Machine-learning estimates, not calculations

compound; case; theory; binding energy (positive if they attract) (Fermi level at the conduction band's bottom) [eV]
monoclinic HfO2; 1NN complex of F substituting for O with the La-on-Hf substitution; surrogate HSE06; 0.54